These calculated values have been blurred a little, so none is exact.

Density functional theory with approximate r²SCAN+rVV10 with HSE06 band edges puts the conduction band lineup (top layer measured from the bottom layer) for PbFI on In2Se3-down at -0.2 eV.
[approximate r²SCAN+rVV10 with HSE06 band edges] The conduction band lineup (top layer measured from the bottom layer) for TeO2 on SnS2 is 2.01 eV.
If you need the conduction band lineup (top layer measured from the bottom layer) for a bilayer with WS2 on top of ZrNI, approximate r²SCAN+rVV10 with HSE06 band edges gives 0.7 eV.
The short answer is that the approximate r²SCAN+rVV10 with HSE06 band edges conduction band lineup (top layer measured from the bottom layer) for a bilayer with Mo0.25W0.75Se2 on top of MoSeS is about 1.13 eV.
For a bilayer with antimonene on top of HfS2 (remark: unreliable, as it has next to no gap), the conduction band lineup (top layer measured from the bottom layer) expected from approximate r²SCAN+rVV10 with HSE06 band edges is 1.10 eV.
Approximate r²SCAN+rVV10 with HSE06 band edges | PtTe2 on Mo0.75W0.25Se2 | conduction band lineup (top layer measured from the bottom layer) | 0.0 eV
In approximate r²SCAN+rVV10 with HSE06 band edges, the conduction band lineup (top layer measured from the bottom layer) associated with BiITe on GaS is -0.89 eV.
The value we adopt for the approximate r²SCAN+rVV10 with HSE06 band edges conduction band lineup (top layer measured from the bottom layer) of a bilayer with CH on top of BiOCl is 3.4 eV.
The approximate r²SCAN+rVV10 with HSE06 band edges prediction for the conduction band lineup (top layer measured from the bottom layer) of a bilayer with PdS2 on top of MoSTe is about -0.7 eV.
Modelling a bilayer with MoTeS on top of WTeS with approximate r²SCAN+rVV10 with HSE06 band edges, one finds that the conduction band lineup (top layer measured from the bottom layer) is about -0.55 eV.
At the approximate r²SCAN+rVV10 with HSE06 band edges level, the conduction band lineup (top layer measured from the bottom layer) for a bilayer with HfSSe on top of WSe2 is about -1.06 eV.
The short answer is that the approximate r²SCAN+rVV10 with HSE06 band edges conduction band lineup (top layer measured from the bottom layer) for PtSe2 on Bi2Te2Se is 0.8 eV.
